Estimates for ideal, clean interfaces

Task: estimate the ML-estimated r2SCAN+rVV10 result for TmIn₃(110)/CaPtO₃(110) (remark: this method failed a lab check: work of separation).
Answer: work of separation 3.94 J/m²

Q: What does ML-estimated r2SCAN+rVV10 give for HfTe₅(010)/PdSi(101)?
A: The work of separation is 0.75 J/m².